Task: estimate the ML-DFT (r2SCAN) result for MgMoIn6 [#123].
Answer: bulk modulus 66 GPa